These calculated values have been blurred a little, so none is exact.

For the unrelaxed W_sep of a largely disordered HfPt/amorphous HfO₂ stack, interfacial oxygen 2 nm⁻² (remark: a learned potential made the glass), approximate r²SCAN yields about 4.1 J/m².
The approximate r²SCAN functional places the unrelaxed W_sep for a crystalline Nb₃Re/amorphous ZrO₂ stack, interfacial oxygen 4.5 nm⁻² (remark: a learned potential made the glass) at about 3.1 J/m².
Property: unrelaxed W_sep; system: an In₃Zn/amorphous Al₂O₃ stack (remark: a learned potential made the glass); approximate r²SCAN value: about 0.73 J/m².
The approximate r²SCAN data give the unrelaxed W_sep for a crystalline Al₃W/amorphous ZrO₂ stack (remark: a learned potential made the glass) as about 2.3 J/m².
